Output of a DFT surrogate for possibly hypothetical materials:

With ML-r²SCAN, we obtain for a neutral Au vacancy in YAuGa (space group #62) (Au-rich) a formation energy E_f of 2.4 eV.